To the reader: each result here is what a machine-learned model estimates the named functional would give, not a calculation or measurement. Some random noise has been added.

Density functional theory with surrogate HSE06 puts the defect binding energy (pair and separate parts all uncharged, positive means bound) for an adsorbed Fe atom and a single F atom replacing Mo on neighbouring sites in monolayer MoTe2 at about 2.0 eV.
In surrogate r2SCAN, the interface segregation energy associated with Ta at an interstitial site at the interface of Cd (hcp) on Si(111) (remark: an idealized interface) is -1.20 eV.
With the surrogate r2SCAN+rVV10 functional, the work of separation for TiN(001) on α-MoB-type MoB(112) with 7.8 atoms/nm² of N trapped beneath the film (remark: this method has passed no lab check, and failed one on pairs that react) works out to 2.7 J/m².
The surrogate HSE06 functional places the pair stabilization energy (energy saved by combining two neutral defects into a neutral complex) for the 1NN complex of one La atom in place of a host Ge atom with a single Ru interstitial in SiGe, ordered as zinc blende (the real alloy is random) at 2.3 eV.
Applied to an extra Na atom between lattice sites next to the Ti interstitial in Ge, surrogate HSE06 gives the defect binding energy (pair and separate parts all uncharged, positive means bound) as 0.7 eV.
Surrogate HSE06 association energy (energy released on pairing, with all species neutral) for one Se atom in place of a host O atom in the first coordination shell of H at a site normally held by O in rutile GeO2: about 0.54 eV.
The binding energy obtained with surrogate HSE06 for the nearest-neighbour pair of the V_O defect and the Co-on-Ti substitution in tetragonal SrTiO3 (remark: all defects neutral) is 3.2 eV.
With the surrogate HSE06 functional, the pairing energy (isolated neutral defects minus neutral pair, positive if bound) for the Cr interstitial and Mn at a site normally held by Ga on neighbouring sites in wurtzite GaN works out to 2.4 eV.
In surrogate HSE06, the neutral binding energy (referenced to the two isolated neutral defects, positive if pairing is favoured) associated with the Zn interstitial paired with an interstitial O atom at nearest-neighbour distance in InP (F-43m) is 0.97 eV.
